Surrogate-model predictions

Task: estimate the ML-predicted HSE06 result for a pair made of substitutional Ag and substitutional As (Ag_Si–As_Si) in diamond cubic silicon.
Answer: complex binding energy (> 0 is attractive) for Ag_Si¹⁻ + As_Si¹⁺ ⇌ (Ag_Si-As_Si)⁰ 1.06 eV

Q: What does surrogate HSE06 give for a pair made of S incorporated on the Ge sublattice and Cu at an interstitial site (S_Ge–Cu_i) in zincblende SiGe (ordered alloy structure)?
A: The complex binding energy (> 0 is attractive) for neutral pair from neutral constituents is 1.17 eV.

Task: estimate the ML-HSE06 result for a pair made of S incorporated on the O sublattice and W incorporated on the Ga sublattice (S_O–W_Ga) in β-gallium oxide (space group C2/m, no. 12).
Answer: complex binding energy (> 0 is attractive) for neutral pair from neutral constituents 0.09 eV

Task: estimate the ML-predicted HSE06 result for a pair made of C incorporated on the N sublattice and C incorporated on the Si sublattice (C_N–C_Si) in beta-silicon nitride (space group P6_3/m, no. 176).
Answer: complex binding energy (> 0 is attractive) for EF = Ev + Eg/2 1.34 eV

Task: estimate the ML-HSE06 result for Na on Y's site next to Si on Y's site in cubic Y2O3 (space group Ia-3).
Answer: complex binding energy (> 0 is attractive) for neutral pair from neutral constituents 5.08 eV

Q: What does estimated HSE06 give for a pair made of Fe incorporated on the Ti sublattice and K at an interstitial site (Fe_Ti–K_i) in rutile titanium dioxide?
A: The complex binding energy (> 0 is attractive) for neutral pair from neutral constituents is 2.65 eV.

Q: What does estimated HSE06 give for a pair made of Te incorporated on the C sublattice and Fe at an interstitial site (Te_C–Fe_i) in 4H-silicon carbide?
A: The complex binding energy (> 0 is attractive) for Te_C²⁺ + Fe_i⁰ ⇌ (Te_C-Fe_i)²⁺ is 0.25 eV.

Task: estimate the ML-estimated HSE06 result for a pair made of As incorporated on the O sublattice and Sc incorporated on the Hf sublattice (As_O–Sc_Hf) in baddeleyite-type hafnium oxide.
Answer: complex binding energy (> 0 is attractive) for As_O³⁺ + Sc_Hf¹⁻ ⇌ (As_O-Sc_Hf)²⁺ 1.39 eV

Q: What does ML-predicted HSE06 give for Mn on Zr's site next to Na on Zr's site in monoclinic ZrO2 (space group P21/c)?
A: The complex binding energy (> 0 is attractive) for Mn_Zr²⁻ + Na_Zr³⁻ ⇌ (Mn_Zr-Na_Zr)⁵⁻ is -1.05 eV.

Task: estimate the surrogate HSE06 result for Si on Zn's site next to interstitial F in InGaZnO4 (space group P2/m) (an ordered alloy).
Answer: complex binding energy (> 0 is attractive) for neutral pair from neutral constituents 2.92 eV

Q: What does ML-estimated HSE06 give for Hf on Sn's site next to Si on Sn's site in rutile SnO2 (space group P42/mnm)?
A: The complex binding energy (> 0 is attractive) for Hf_Sn⁰ + Si_Sn⁰ ⇌ (Hf_Sn-Si_Sn)⁰ is 0.16 eV.

Task: estimate the ML-predicted HSE06 result for a pair made of Nb incorporated on the W sublattice and Sn incorporated on the W sublattice (Nb_W–Sn_W) in 2H-tungsten diselenide.
Answer: complex binding energy (> 0 is attractive) for Nb_W¹⁻ + Sn_W⁰ ⇌ (Nb_W-Sn_W)¹⁻ -0.11 eV

Task: estimate the ML-predicted HSE06 result for a pair made of F incorporated on the P sublattice and Sn incorporated on the In sublattice (F_P–Sn_In) in ZB indium phosphide.
Answer: complex binding energy (> 0 is attractive) for F_P⁰ + Sn_In¹⁺ ⇌ (F_P-Sn_In)¹⁺ 0.72 eV

Task: estimate the ML-HSE06 result for a pair made of P incorporated on the As sublattice and Ti incorporated on the Ga sublattice (P_As–Ti_Ga) in cubic gallium arsenide.
Answer: complex binding energy (> 0 is attractive) for n-type limit, EF = Ec 0.11 eV

Task: estimate the ML-estimated HSE06 result for Na on Si's site next to interstitial F in Si2N2O (space group Cmc21).
Answer: complex binding energy (> 0 is attractive) for Na_Si¹⁺ + F_i¹⁺ ⇌ (Na_Si-F_i)²⁺ 1.38 eV

Task: estimate the ML-predicted HSE06 result for a pair made of Li incorporated on the Sn sublattice and S incorporated on the O sublattice (Li_Sn–S_O) in alpha-tin monoxide (space group P4/nmm, no. 129).
Answer: complex binding energy (> 0 is attractive) for Li_Sn¹⁻ + S_O⁰ + 2 h⁺ ⇌ (Li_Sn-S_O)¹⁺ 0.81 eV